Estimates from a network trained on simulations (not calculations).

1. hexagonal silicon nitride (101̄0)/tetragonal bismuth oxytelluride (103) junction: ML-r2SCAN+rVV10 shortest interatomic distance across the interface 1.65 Å
2. Ni₆Ga₂P in P6̄2m, #189: ML-r2SCAN meta-GGA SOC-corrected cohesive energy 4.43 eV per atom
3. La2Rh4Ge3As in P-4m2: ML-r2SCAN meta-GGA reflectivity for light of wavelength 550 nm 44.6 %
4. Li3N-type trisodium nitride: ML-r2SCAN + spin-orbit coupling spin-splitting parameter α of the valence band 0.0000 eV Å
5. Mg2GeS4 in I-42m: ML-r2SCAN shifted to the HSE06 gap constringence 21.5
6. Ba2V3Mo in R-3m: ML-r2SCAN meta-GGA imaginary part of the interband dielectric function at 1.25 eV 29.4
7. Tl₂NiGaO₆ in R3, #146: ML-r2SCAN+U and HSE06 largest longitudinal piezoelectric charge coefficient 8.9 pC/N
8. cubic PdCu₃(111)/Cr₂AlHf(0001) (P6₃/mmc) junction: ML-r2SCAN+rVV10 shortest interatomic distance across the interface 2.48 Å